Machine-learning estimates, not calculations

estimated HSE06 gives Ca replacing a Hf atom paired with N at an O site in ferroelectric orthorhombic HfO2 (remark: shallow levels aren't counted) a charge transition level (-1/-2) below the conduction band minimum of 3.59 eV.
ML-estimated HSE06 predicts that a complex of the As_N substitutional defect and C on the Al sublattice at nearest-neighbour separation in wurtzite AlN (remark: shallow levels aren't counted) has a -2/-3 transition level relative to the CBM (downward) of 0.58 eV.